ML-r2SCAN+rVV10 gives a cubic FeRh(111)/tetragonal Bi<sub>2</sub>O<sub>2</sub>Se(112) stack (remark: this method failed a lab check) a work of separation (WoS) of 2.04 J m-2.
ML-r2SCAN+rVV10 gives a β-Mg<sub>2</sub>V<sub>2</sub>O<sub>7</sub>(001)/tetragonal HfH<sub>2</sub>(101) stack (remark: this method failed a lab check) a work of separation (WoS) of 1.75 J m-2.
ML-r2SCAN+rVV10 gives Fm-3m AcH2(111) on Ibam SiS2(110), fit 3 (remark: this method failed a lab check) a work of separation (WoS) of 0.54 J m-2.
ML-r2SCAN+rVV10 gives Pmc21 AlInN2(010) [wurtzite (10-10)] on P63/mmc MoTe2(0001) (remark: this method failed a lab check) a work of separation (WoS) of 0.54 J m-2.
ML-r2SCAN+rVV10 predicts that a rhombohedral GeTe(11-20)/tetragonal CuInSe<sub>2</sub>(110) stack (remark: this method failed a lab check) has a work of separation (WoS) of 0.60 J m-2.
ML-r2SCAN+rVV10 gives a c-BN(110)/pyroxene-type BiGaO<sub>3</sub>(001) stack, fit 2 (remark: this method failed a lab check) a work of separation (WoS) of 1.34 J m-2.
ML-r2SCAN+rVV10 predicts that a cubic LiCl(100)/orthorhombic RuSb<sub>2</sub>(110) stack, fit 2 (remark: this method failed a lab check) has a work of separation (WoS) of 0.20 J m-2.
ML-r2SCAN+rVV10 predicts that a cubic PbSe(110)/cubic ScF<sub>3</sub>(110) stack (remark: this method failed a lab check) has a work of separation (WoS) of 0.56 J m-2.